Properties predicted by machine learning for materials that may not exist (not calculations):

* HfB₂O₅ (space group P2₁/c, no. 14): ML-HSE06 net spin moment 0.000 μ_B/atom